Crystal	Symmetry	Theory	T_D [K]
AsCsF12Xe3	P21	ML-r²SCAN+rVV10	132